These calculated values have been blurred a little, so none is exact

[approximate HSE06] 2H-AlN, one O atom in place of a host N atom directly beside one Sc atom in place of a host Al atom: +1/0 ionization level above the VBM = 4.25 eV